Surrogate-model predictions

When Fm-3m Pt(111) on Fmmm Cs2P3(001) is calculated with ML-predicted r²SCAN+rVV10 (remark: this method failed a lab check: work of separation), the work of separation is 0.65 J m-2.

We ran ML-predicted r²SCAN+rVV10 on a monoclinic NbSe3 (001)/cubic Mo3Si (110) junction and found that its work of separation is 2.8 J m-2.

When a hexagonal ZnO (10-10)/orthorhombic AlInN2 (110) [wurtzite (10-10)] junction is calculated with ML-predicted r²SCAN+rVV10, the work of separation is 3.15 J m-2.

When a cubic LiBr (110)/cubic KMgF3 (100) junction is calculated with ML-predicted r²SCAN+rVV10, the work of separation is 0.48 J m-2.

When an orthorhombic Y3Ge5 (001)/orthorhombic YGe3 (010) junction is calculated with ML-predicted r²SCAN+rVV10, the work of separation is 2.25 J m-2.

When a rhombohedral KLaO2 (10-14)/cubic BAs (110) junction is calculated with ML-predicted r²SCAN+rVV10, the work of separation is 0.55 J m-2.

When P-6m2 WC(11-20) on Pnma LaYO3(110) is calculated with ML-predicted r²SCAN+rVV10 (remark: this method failed a lab check: work of separation), the work of separation is 1.92 J m-2.

We ran ML-predicted r²SCAN+rVV10 on P21/m Ir4Si5(001) on P4/mmm TiAl(110) and found that its work of separation is 3.5 J m-2.

When Fd-3m LiZn(111) on I41/a CaZnF4(112) is calculated with ML-predicted r²SCAN+rVV10 (remark: this method failed a lab check: work of separation), the work of separation is 1.09 J m-2.

When a fcc Pb (111)/rhombohedral MoB2 (10-14) junction is calculated with ML-predicted r²SCAN+rVV10, the work of separation is 1.85 J m-2.

We ran ML-predicted r²SCAN+rVV10 on P4/mmm MnIr(112) on Pm-3m SmRh(100) and found that its work of separation is 4.16 J m-2.

When a cubic BaSnO3 (110)/monoclinic TiS3 (10-1) junction is calculated with ML-predicted r²SCAN+rVV10, the work of separation is 0.77 J m-2.

We ran ML-predicted r²SCAN+rVV10 on Pm-3m YPt3(100) on P6/mmm TiB2(10-12) and found that its work of separation is 4.59 J m-2.

We ran ML-predicted r²SCAN+rVV10 on Zn(0001) on Sr-ended SrMoO3(001) (cubic perovskite structure) (remark: this method has passed no lab check, and failed one on pairs that react) and found that its work of separation is 0.97 J m-2.

We ran ML-predicted r²SCAN+rVV10 on a bcc K (100)/orthorhombic Sr3Sn2O7 (100) junction (remark: this method failed a lab check: work of separation) and found that its work of separation is 0.3 J m-2.

We ran ML-predicted r²SCAN+rVV10 on a fcc Cu (111)/tetragonal CuGaS2 (110) junction (remark: this method failed a lab check: work of separation) and found that its work of separation is 1.38 J m-2.

When a monoclinic HfO2 (10-1)/trigonal CaMg2N2 (10-11) junction is calculated with ML-predicted r²SCAN+rVV10, the work of separation is 1.7 J m-2.

When a fcc Rh (111)/orthorhombic GeSe (001) junction is calculated with ML-predicted r²SCAN+rVV10 (remark: this method failed a lab check: work of separation), the work of separation is 1.94 J m-2.

We ran ML-predicted r²SCAN+rVV10 on a rhombohedral Ni3Se2 (10-11)/face-centered cubic Ag (100) junction and found that its work of separation is 1.34 J m-2.

We ran ML-predicted r²SCAN+rVV10 on an orthorhombic Mo2C (101)/orthorhombic RuAs2 (010) junction (remark: this method failed a lab check: work of separation) and found that its work of separation is 2.68 J m-2.

We ran ML-predicted r²SCAN+rVV10 on a cubic PrB6 (111)/hexagonal MoSe2 (0001) junction (remark: this method failed a lab check: work of separation) and found that its work of separation is 0.44 J m-2.

When Pa-3 RuS2(100) on C2/m Al2O3(100) is calculated with ML-predicted r²SCAN+rVV10, the work of separation is 0.49 J m-2.

We ran ML-predicted r²SCAN+rVV10 on a rhombohedral Bi (01-12)/cubic Ir3Ge7 (110) junction and found that its work of separation is 1.25 J m-2.

We ran ML-predicted r²SCAN+rVV10 on an orthorhombic SrH2 (011)/tetragonal Cu2ZnGeSe4 (101) junction and found that its work of separation is 1.04 J m-2.